Estimated by a model fitted to DFT

With ML-estimated hybrid DFT (HSE06), we obtain for W on Al's site next to Zn on La's site in rhombohedral LaAlO3 [R-3c] a binding energy (W_Al[1+] + Zn_La[1-] → (W_Al-Zn_La)[0], positive means attraction) of 0.54 eV.
With ML-estimated hybrid DFT (HSE06), we obtain for a N_O-Li_i pair in rutile SnO2 a binding energy (N_O[4+] + Li_i[1+] → (N_O-Li_i)[5+], positive means attraction) of -1.09 eV.
With surrogate hybrid DFT (HSE06), we obtain for a Cu_Si-Fe_i pair in low quartz (SiO2) a binding energy (Cu_Si[2-] + Fe_i[1+] → (Cu_Si-Fe_i)[1-], positive means attraction) of 3.89 eV.
With estimated hybrid DFT (HSE06), we obtain for a v_Ga-v_Ga pair in beta-Ga2O3 [C2/m, #12] a binding energy (v_Ga[3-] + v_Ga[3-] → (v_Ga-v_Ga)[6-], positive means attraction) of -1.83 eV.
With ML-estimated hybrid DFT (HSE06), we obtain for Na on Zn's site next to interstitial F in zinc-blende ZnS [F-43m] a binding energy (neutral pair from neutral constituents, positive means attraction) of 1.26 eV.
With ML-estimated hybrid DFT (HSE06), we obtain for a Sr_Zn-Be_i pair in ZnO a binding energy (Fermi level at the valence band maximum, positive means attraction) of 0.18 eV.
Calculations on a C_i-Li_i pair in c-BN with ML-estimated hybrid DFT (HSE06) yield a binding energy (Fermi level at the conduction band minimum, positive means attraction) of 3.38 eV.
Calculations on a Te_As-F_i pair in CuAu-I ordered InGaAs2 [P-4m2, #115] (ordered alloy) with surrogate hybrid DFT (HSE06) yield a binding energy (neutral pair from neutral constituents, positive means attraction) of 1 eV.